Machine-learning estimates, not calculations

At the estimated HSE06 level, an extra Cl atom between lattice sites adjacent to substitutional Cl on the C site in 3C-SiC [F-43m] shows a binding energy (positive if they attract) (Cl_C(+1) + Cl_i(+1) → Cl_C–Cl_i(+2)) of 1.38 eV.

According to ML-predicted HSE06, a complex of a potassium atom occupying a hafnium site and niobium on the hafnium site in monoclinic HfO2 has a defect-pair binding energy for K_Hf(0) + Nb_Hf(+1) → K_Hf–Nb_Hf(+1) of 0.36 eV.

According to ML-HSE06, an interstitial Na atom as a nearest neighbour of C at a site normally held by O in monoclinic ZrO2 [P21/c] has a pair binding energy (C_O(-2) + Na_i(+1) → C_O–Na_i(-1)) of 0.68 eV.